| Crystal | Symmetry | Functional | Young's modulus [GPa] |
|---|---|---|---|
| ScTiW$_{2}$ | P4/nmm, No. 129 | ML-r²SCAN | 146 |